Predictions of a model fitted to DFT for known or invented materials

Q: What does ML-RPBE give for the (102) surface of PrNiAu (Pnma)?
A: The adsorption energy of S by RPBE is -2.31 eV.

Task: estimate the ML-RPBE result for the (100) surface of TmRuC2 (Amm2).
Answer: adsorption energy of O by RPBE -1.13 eV

Q: What does an ML model of the study of adsorption in HSE06 (starting from r2SCAN's structures) give for the monoclinic Pd3MgP2 (11-2) surface (C2/m, no. 12)?
A: The adsorption energy of NH3 by HSE06 is -0.95 eV.

Task: estimate the ML-RPBE result for the tetragonal AuTiP (112) surface (I4/mmm, no. 139).
Answer: adsorption energy of COOH by RPBE -0.73 eV

Q: What does ML-RPBE give for the (213) surface of SrRh2B2 (I4/mmm)?
A: The adsorption energy of H by RPBE is -0.58 eV.

Q: What does ML-RPBE give for the orthorhombic WHfBaO6 (100) surface (P212121, no. 19)?
A: The adsorption energy of O by RPBE is 2.76 eV.

Q: What does ML-RPBE give for the tetragonal La9As5S5 (120) surface (P4/n, no. 85)?
A: The adsorption energy of CO by RPBE is -0.46 eV.

Q: What does an ML model of the study of adsorption in HSE06 (starting from r2SCAN+rVV10's structures) give for the monoclinic AgSi2As3 (010) surface (Cc, no. 9)?
A: The adsorption energy of HCOO by HSE06 is -1.53 eV.

Task: estimate the ML model of the study of adsorption in HSE06 (starting from r2SCAN's structures) result for the orthorhombic Pd5Ca6 (011) surface (Immm, no. 71).
Answer: adsorption energy of N by HSE06 0.17 eV

Task: estimate the ML model of the study of adsorption in HSE06 (starting from r2SCAN's structures) result for the cubic FeSi7 (331) surface (Fm-3m, no. 225).
Answer: adsorption energy of N by HSE06 -0.40 eV

Task: estimate the ML-RPBE result for the monoclinic Ag3PS3 (130) surface (C2/c, no. 15).
Answer: adsorption energy of CO by RPBE -0.13 eV

Q: What does ML-RPBE give for the cubic Zn7BeSe8 (110) surface (F-43m, no. 216)?
A: The adsorption energy of O by RPBE is 1.47 eV.

Q: What does ML-r²SCAN give for the (110) surface of FeNiPt2 (P4/mmm)?
A: The adsorption energy of S by r2SCAN is -2.01 eV.

Q: What does ML-RPBE give for the rhombohedral Cr3Sc3Si4B12 (10-14) surface (R32, no. 155)?
A: The adsorption energy of Cl by RPBE is -1.72 eV.

Q: What does ML-RPBE give for the (100) surface of C3Br2ClO9 (Pm-3m)?
A: The adsorption energy of H by RPBE is -0.63 eV.

Q: What does an ML model of the study of adsorption in HSE06+D4 (starting from r2SCAN's structures) give for the tetragonal Bi2Sc2PdO (001) surface (P4/mmm, no. 123)?
A: The adsorption energy of H by HSE06+D4 is 0.10 eV.

Q: What does ML-r²SCAN give for the (201) surface of NiCu4Ge (P4/nmm)?
A: The adsorption energy of CO by r2SCAN is -1.58 eV.

Task: estimate the ML-r²SCAN result for the cubic PbIr7 (210) surface (Fm-3m, no. 225).
Answer: adsorption energy of OOH by r2SCAN 3.22 eV

Task: estimate the ML-RPBE result for the (001) surface of Cs5Na3Bi6Pd3Pt (P4/mbm).
Answer: adsorption energy of CO by RPBE -0.27 eV

Task: estimate the ML-RPBE result for the orthorhombic Ni2AlNpY (101) surface (Pnma, no. 62).
Answer: adsorption energy of O by RPBE -2.43 eV

Task: estimate the ML model of the study of adsorption in HSE06+D4 (starting from r2SCAN's structures) result for the triclinic InAu2Nd2 (101) surface (P1, no. 1).
Answer: adsorption energy of O by HSE06+D4 -2.10 eV

Task: estimate the ML-RPBE result for the orthorhombic Rh5As2 (110) surface (Ibam, no. 72).
Answer: adsorption energy of Cl by RPBE -0.75 eV

Q: What does ML-RPBE give for the rhombohedral MnCoS3 (11-20) surface (R3c, no. 161)?
A: The adsorption energy of CO by RPBE is -0.88 eV.

Task: estimate the ML-RPBE result for the orthorhombic CuSn2Pt3 (011) surface (Pnma, no. 62).
Answer: adsorption energy of COOH by RPBE -0.40 eV